Estimates, from a fitted model

# ML-estimated bandgap [electronvolts]; ML-estimated Debye temperature θ_D [K]
Ba0.7Sr0.3Si2 1.25, 320
Yb2(MoO4)3 3.71, 337
Ge0.82Sn0.18O2 4.30, 656
Cd2 Rh1 S6 1.67, 283
Cs4 Cu1 F9 La1 3.44, 207
Dy4 Ge3 S12 2.56, 276
CsEr2Tl3S5 2.19, 178
CsSn0.81Ge0.19Br3 (No. 221) 1.85, 140
Cl2 Co1 O6 4.61, 274
Cl2 K1 La1 O3 Zn2 4.91, 272
Cs2 P2 S9 Sc2 2.59, 226
Bi1 Cl1 Cu1 O2 1.67, 245
Au1 Bi3 Ir3 Sb3 Ta8 0.82, 232
NbN0.8Cl0.2O0.89 1.61, 450
Cd3 Dy2 O16 P4 4.97, 404
Cs2Nb0.95Ta0.05AgSe4 2.08, 128